## monoclinic Zn<sub>3</sub>TeSe<sub>2</sub> [Cc], nickel incorporated on the zinc sublattice
ML-HSE06 results
remark: further charges may be stable
acceptor ionization energy (−/0): 1.5 eV